Approximate values from a learned model

| Crystal | Symmetry | Case | Theory | Remark | Result |
|---|---|---|---|---|---|
| a-Ge33As23Se25Te19 | - | - | ML-r²SCAN | a learned potential made the glass | static dielectric constant 17.5 |
| Pt3Bi2S2 (platinum bismuth sulfide) | #199 | - | ML-r2SCAN+rVV10 | - | bulk modulus 81 GPa |
| MgWO4 (010)/InN (11-20) stack | - | - | ML-r2SCAN+rVV10 with HSE06 band edges | - | valence offset (film less substrate) -2.20 eV |
| LiTiV2F15 (lithium titanium vanadium fluoride) | #4 | - | ML-r2SCAN+U | - | hole mass 25.0 m_e |
| Si5O(PO4)6 | #148 | Si-site vanadium, in the growth environment that most promotes this defect | ML-r2SCAN with HSE06 band edges | further charges may be stable | formation energy with Fermi level in mid gap 0.91 eV |
| Fr2S2O7 | #2 | V_O^0 defect, O-rich | ML-HSE | - | formation energy 2.28 eV |
| Sc4Mn3Ni3Ge2 (scandium manganese nickel germanide) | #12 | - | ML-r²SCAN | - | estimated band gap 0.00 eV |
| Pd6Ru5Cu | Immm | - | ML-r²SCAN | - | formation energy 0.11 eV per atom |
| spinel HgCr2S4 | - | - | ML-r²SCAN | - | mean linear thermal expansion at 300 K 7.6 ppm/K |
| Ag2In2TeSe3 | C2 | F on Se's site | ML-r2SCAN+rVV10 with HSE06 band edges | further charges may be stable | transition level above valence band (+1/0) 0.94 eV |
| CaRh6B4 (calcium rhodium boride) | #191 | (0001)-oriented surface | ML-RPBE | - | adsorption energy of H by RPBE -0.60 eV |
| In10Bi6PdPb3S22 | #1 | - | ML-r²SCAN | - | formation energy -0.60 eV per atom |